A fitted model's guesses.

With ML-r2SCAN meta-GGA, we obtain for IrBiP (P21/c) an estimated band-gap deformation potential dE_g/d ln V of -2.35 eV.

With ML-r2SCAN+rVV10, we obtain for Rb2Zn3Sn2S8 (P2/c) an estimated band-gap deformation potential dE_g/d ln V of -0.88 eV.